Surrogate-model predictions

At the ML-r2SCAN+rVV10 level, Fm-3m HfC(100) on P63/mmc Ti2InN(10-10) shows an ideal work of separation (W_sep) of 1.4 J m-2.
At the ML-r2SCAN+rVV10 level, ZrSi2(010) [Cmcm] deposited on Ti3InN(100) [Pm-3m] shows an ideal work of separation (W_sep) of 3.9 J m-2.
According to ML-r2SCAN+rVV10, R-3m Ca2PI(10-14) on F-43m Li2AgSb(110) has an ideal work of separation (W_sep) of 0.7 J m-2.
According to ML-r2SCAN+rVV10, Immm Nb3B4(101) on P213 PdGa(110) has an ideal work of separation (W_sep) of 3.4 J m-2.